Machine-learning estimates, not calculations

AlGaN<sub>2</sub>(010) [wurtzite (10-10)] on a Sr<sub>2</sub>Si(100) substrate by estimated r2SCAN+rVV10 -> work of separation 1.54 J/m²
CoSi<sub>2</sub>(111) on a Li<sub>3</sub>P(0001) substrate by estimated r2SCAN+rVV10 (remark: this method failed a lab check: work of separation) -> work of separation 0.92 J/m²